Estimates for ideal, clean interfaces

| Crystal | Functional | Remark | Work of separation [J/m²] |
|---|---|---|---|
| film of NaF(100) (Fm-3m) on ZrCoBi(100) (F-43m) | ML-predicted r2SCAN+rVV10 | - | 0.6 |
| R3m KBrO3(11-20) on Pnma Ca2Sn(001) | ML-predicted r2SCAN+rVV10 | - | 1.2 |
| Co(0001) on top of C-terminated Ti3AlC(001) | ML-predicted r2SCAN+rVV10 | this method has passed no lab check, and failed one on pairs that react | 3.8 |
| film of RuO2(101) (P4_2/mnm) on Mo2B(001) (I4/mcm) | ML-predicted r2SCAN+rVV10 | - | 4.6 |
| film of Ni(111) (Fm-3m) on CuAlTe2(001) (I-42d) | ML-predicted r2SCAN+rVV10 | this method failed a lab check: work of separation | 2 |
| P21/c Ba2Bi2O5(10-1) on P-421m BaSe3(101) | ML-predicted r2SCAN+rVV10 | - | 0.6 |
| film of BaTiO3(11-20) (R3m) on HgI2(001) (P4_2/nmc) | ML-predicted r2SCAN+rVV10 | - | 0.3 |
| film of Sc2C(01-11) (P-3m1) on SnO2(110) (P4_2/mnm) | ML-predicted r2SCAN+rVV10 | this method failed a lab check: work of separation | 3.4 |
| film of Ga2O3(100) (C2/m) on RuGa2(111) (Fddd) | ML-predicted r2SCAN+rVV10 | - | 0.8 |
| film of ZnP2(001) (P4_32_12) on B(01-12) (R-3m) | ML-predicted r2SCAN+rVV10 | - | 2.6 |
| film of SrPd2(110) (Fd-3m) on ScGe(010) (Cmcm) | ML-predicted r2SCAN+rVV10 | - | 2.5 |
| film of TaNi3(100) (Pmmn) on Li2Te(110) (Fm-3m) | ML-predicted r2SCAN+rVV10 | this method failed a lab check: work of separation | 1.3 |